hexagonal tripotassium antimonide, potassium self-interstitial
functional: ML-r2SCAN+rVV10 with HSE06 band edges
remark: further charges may be stable
(1+/0) thermodynamic transition level above the valence band edge: 0.94 eV

ordered BeTe0.5Se0.5 (space group P-4m2), tellurium self-interstitial
functional: ML-DFT-HSE06
remark: further charges may be stable
(1+/0) thermodynamic transition level above the valence band edge: 0.44 eV

SrLa2O4 (space group Fd-3m), interstitial O
functional: ML-r2SCAN with HSE06 band edges
remark: further charges may be stable
(1+/0) thermodynamic transition level above the valence band edge: 0.65 eV

CaBi2O4 (space group C2/m), substitutional manganese impurity at the calcium site
functional: ML-DFT-HSE06
remark: further charges may be stable
(1+/0) thermodynamic transition level above the valence band edge: 1.74 eV

V3O(PO4)3 (space group P21/m), interstitial P
functional: ML-r2SCAN with HSE06 band edges
remark: further charges may be stable
(1+/0) thermodynamic transition level above the valence band edge: 2.11 eV

SrMg4CdS8 (space group Cc), cadmium antisite on the sulfur site
functional: ML-r2SCAN+rVV10 with HSE06 band edges
remark: further charges may be stable
(1+/0) thermodynamic transition level above the valence band edge: 1.93 eV

ordered Cd0.5Zn0.5O (space group Pna21), substitutional chlorine impurity at the oxygen site
functional: ML-r2SCAN with HSE06 band edges
remark: further charges may be stable
(1+/0) thermodynamic transition level above the valence band edge: 1.57 eV

NaBr·2H2O (space group P21/c), substitutional gadolinium impurity at the sodium site
functional: ML-DFT-HSE06
remark: further charges may be stable; 4f levels left out
(1+/0) thermodynamic transition level above the valence band edge: 5.52 eV